Output of a DFT surrogate (not simulated directly)

When the Sb(0001)–1L PtTe2 interface is calculated with ML-r2SCAN+rVV10 with HSE06 band edges (remark: this method failed a lab check), the n-type barrier height is 0.4 eV.

We ran ML-r2SCAN+rVV10 with HSE06 band edges on the Ag(100)–1L ZrS2 interface (remark: this method failed a lab check) and found that its n-type barrier height is 0.3 eV.